# Surrogate-model predictions for known or invented materials (not simulated directly)

crystal, space group, theory, imaginary part of the interband dielectric function at 0.5 eV
ZrCuB₄, Immm, ML-DFT (r2SCAN), 34.3
Ta₅Cu₄W, P4/mmm, ML-DFT (r2SCAN), 81
CaBa₃Sb₄, Pm3̄m, ML-r2SCAN+rVV10, 10.2
Sc₄RuCu₂Al, R3̄m, ML-DFT (r2SCAN), 75
Mg3SiPt2Au5, P21/c, ML-DFT (r2SCAN), 99
Li₄La₃Pt₄, Immm, ML-DFT (r2SCAN), 61
BaLaZn₂AgSn₄, P2₁/m, ML-DFT (r2SCAN), 44.7
Sc₃RhAu₈, P3m1, ML-DFT (r2SCAN), 88
Ba₃Mg₆AlAu, P1, ML-DFT (r2SCAN), 78
RbAu7, R-3m, ML-DFT (r2SCAN), 34.2
Rh₁₀Zn, C2/m, ML-DFT (r2SCAN), 246
ScHfIr₂Sb₂, I4̄2d, ML-DFT (r2SCAN), 22.5
Mg6AgGe, Pmm2, ML-DFT (r2SCAN), 94
BaSn2B2, Amm2, ML-DFT (r2SCAN), 24.0
Zn₄Fe₆Ag₃Au₃, P4/mmm, ML-DFT (r2SCAN), 92
La₂Ir₃MnSi₄, P4̄m2, ML-DFT (r2SCAN), 62
Sc₈IrSn₂, C2/m, ML-DFT (r2SCAN), 53
CaYCu₂Si₄Pd₂, R3̄m, ML-DFT (r2SCAN), 44.8
Y₅Ga₂Te, I4/mcm, ML-DFT (r2SCAN), 47
La₃ScNb₂Rh₂, P4/mmm, ML-DFT (r2SCAN), 80
As2PdSe6, C2/m, ML-r2SCAN+rVV10, 15.7
Sr₃In₃Si₂, Cmcm, ML-DFT (r2SCAN), 19.6
Mn2MoSe4, P1, ML-DFT (r2SCAN), 12.7
YAu4Zn3, R-3m, ML-DFT (r2SCAN), 87
Ir₂Zn₂Al, P4/mbm, ML-DFT (r2SCAN), 8.1
Y₃PtLa₂, P3̄m1, ML-DFT (r2SCAN), 68
SrPdZn₄, Pmma, ML-DFT (r2SCAN), 93
Mn₅P₂, R3̄m, ML-DFT (r2SCAN), 54
CeZr, P4/mmm, ML-DFT (r2SCAN), 85
Fe₂Au₃, C2/m, ML-DFT (r2SCAN), 73
MgIn₄Sn₃, Pmm2, ML-DFT (r2SCAN), 179
LaRuGeSn2, I4mm, ML-DFT (r2SCAN), 22.0